Machine-learning estimates for known or invented materials:

Y2O2Te (space group I4/mmm) by ML-r2SCAN+D4 → bulk modulus 88 GPa
AgIn5MgBaS10 (space group P21) by ML-r²SCAN → bulk modulus 38 GPa
Tl6Ge2O7 (space group P-3) by ML-r²SCAN → bulk modulus 20 GPa
Ca2Na2PBr9 (space group R-3) by ML-r²SCAN → bulk modulus 14 GPa
Tl3NbPuY2RbSe8 (space group Pca21) by ML-r2SCAN+rVV10 → bulk modulus 36 GPa
Hf8Al2Ni4Ir5Pt5 (space group R-3m) by ML-r²SCAN → bulk modulus 213 GPa
Zn8B12O25 (space group Cm) by ML-r2SCAN+rVV10 → bulk modulus 165 GPa
Y2Ga3Al3 (space group R-3m) by ML-r²SCAN → bulk modulus 77 GPa
LaTi9Zn14Pd14 (space group P42) by ML-r²SCAN → bulk modulus 137 GPa
calcium bismuth oxide (CaBi2O6) (space group P-31m) by ML-r²SCAN → bulk modulus 91 GPa
UGaGeIrPd (space group R3) by ML-r²SCAN → bulk modulus 141 GPa
Er2Ta12Al5Cr2Rh8 (space group P21) by ML-r²SCAN → bulk modulus 192 GPa
Zr2Pd2Ge (space group Cm) by ML-LDA → bulk modulus 166 GPa
intermetallic Hf2Zr7Rh2 (space group C2/m) by ML-r²SCAN → bulk modulus 112 GPa
Zr2Sc4Zn15Ga3 (space group Cmcm) by ML-r²SCAN → bulk modulus 99 GPa
samarium copper germanide (Sm2CuGe2) (space group C2/m) by ML-r²SCAN → bulk modulus 86 GPa